ML-r2SCAN+rVV10 predicts that cubic HfRu(111) on a trigonal Ti₂O(011̄1) substrate (remark: this method failed a lab check) has a work of separation of 4.07 J/m².

ML-r2SCAN with hybrid band edges gives a-Ta₀.₉Nb₀.₁O₂.₁₄N₀.₂₄ in contact with InGaAs₂ (remark: a learned potential made the glass; this method failed a lab check) a CBO (Ta₀.₉Nb₀.₁O₂.₁₄N₀.₂₄ − InGaAs₂) of 1.74 eV.

ML-r2SCAN with HSE06 band edges gives tungsten at the protactinium position in Na₃PaF₈ (sodium octafluoroprotactinate(V)) [I4/mmm, No. 139] (remark: further charges may be stable) a charge-state transition level (+/0) referenced to the VBM of 4.44 eV.

ML-r2SCAN+U predicts that Fe6 Ge1 O8 [R3̄, No. 148] has a predicted Eg of 1.92 eV.

an ML model of a dielectric-dependent hybrid + SOC predicts that PbTiO₃/BaGe₀.₇₅Sn₀.₂₅O₃ (substrate: La₀.₅Bi₀.₅Al₀.₇₅Sc₀.₂₅O₃(001)) (remark: this method failed a lab check) has a CBO (BaSn₀.₂₅Ge₀.₇₅O₃ − PbTiO₃) of -1.73 eV.

ML-r2SCAN with HSE06's shift gives amorphous Sr74Mo16Hf10 oxide (remark: a learned potential made the glass; this method failed a lab check) a predicted Tauc gap of 4.01 eV.

ML-r2SCAN with HSE06 band edges predicts that YRh2 on O-terminated diamond(001) (remark: this method failed a lab check) has a Schottky barrier height for electrons of 4.05 eV.

ML-r²SCAN predicts that Al alloyed with N (T = 400 K) has a grain-boundary segregation free energy ΔG_seg of -0.41 eV.